Machine-learning estimates, not calculations

## theta-Al2O3 [C2/m], Zn on Al's site next to interstitial H
ML-estimated HSE06 results
remark: shallow levels aren't counted
(0/2−) level relative to the valence band maximum: 5.03 eV

## zinc-blende GaAs [F-43m], Cu on Ga's site next to Zr on Ga's site
ML-estimated HSE06 results
pair binding energy ((Cu_Ga-Zr_Ga)⁰ formed from Cu_Ga⁻ + Zr_Ga⁺, energy released on pairing): 0.38 eV

## wurtzite AlN [P63mc], Ca on Al's site next to interstitial vanadium (V, which isn't a vacancy)
estimated HSE06 results
pair binding energy (neutral pair from neutral constituents, energy released on pairing): 4.19 eV

## rutile TiO2 [P4_2/mnm], migration of the Zn_Ti–v_Ti pair, q = -6
ML-estimated HSE06 results
migration barrier: 1.59 eV

## argutite (GeO2), Zr dopant on a Ge site next to a missing Ge atom (ZrGe–VGe)
ML-HSE06 results
pair binding energy (neutral pair from neutral constituents, energy released on pairing): 0.68 eV

## 4H-SiC [P6_3mc], migration of the Nb_Si–v_Si pair, q = +2
estimated HSE06 results
migration barrier: 6.05 eV

## wurtzite GaN [P63mc], Te on N's site next to W on Ga's site
ML-estimated HSE06 results
remark: shallow levels aren't counted
(+/0) level relative to the valence band maximum: 3.09 eV

## monoclinic HfO2, Li dopant on a Hf site next to a Nb dopant on a Hf site (LiHf–NbHf)
ML-predicted HSE06 results
pair binding energy ((Li_Hf-Nb_Hf)⁺ formed from Li_Hf⁰ + Nb_Hf⁺, energy released on pairing): 0.26 eV

## C [Fd-3m], interstitial Cu next to interstitial O
surrogate HSE06 results
remark: shallow levels aren't counted
(+/−) level relative to the valence band maximum: 2.83 eV

## m-ZrO2, Si dopant on a Zr site next to an interstitial Cl atom (Si_Zr–Cl_i)
ML-estimated HSE06 results
pair binding energy ((Si_Zr-Cl_i)²⁺ formed from Si_Zr⁺ + Cl_i⁺, energy released on pairing): 0.9 eV

## c-In2O3, Mo dopant on an In site next to a Mo dopant on an In site (MoIn–MoIn)
ML-estimated HSE06 results
pair binding energy (Fermi level at the host's own trapped hole's level, energy released on pairing): -3.39 eV

## β-Ga2O3 [C2/m], Fe dopant on a Ga site next to a Mo dopant on a Ga site (FeGa–MoGa)
surrogate HSE06 results
remark: shallow levels aren't counted
(0/−) level relative to the valence band maximum: 3.84 eV

## zinc-blende InP [F-43m], migration of the Mo_In–v_In pair, q = 0
ML-predicted r2SCAN results
migration barrier: 2.01 eV

## sinoite (Si2N2O), In dopant on a Si site next to a missing Si atom (InSi–VSi)
ML-predicted HSE06 results
pair binding energy ((In_Si-v_Si)⁴⁻ formed from In_Si⁻ + v_Si³⁻, energy released on pairing): -0.94 eV

## α-quartz SiO2 [P3_221], Mg dopant on a Si site next to a Te dopant on an O site (MgSi–TeO)
surrogate HSE06 results
pair binding energy ((Mg_Si-Te_O)²⁻ formed from Mg_Si²⁻ + Te_O⁰, energy released on pairing): 0.84 eV